Neural-network predictions for possibly hypothetical materials (not simulated directly)

compound	symmetry	case	functional	result
orthorhombic ZrSi2	Fddd	(101)-oriented surface	ML-r²SCAN	work function 4.55 eV
TeTi2C3	P-3m1	-	ML-r²SCAN	phonon-limited resistivity at 300 K 38.1 μΩ cm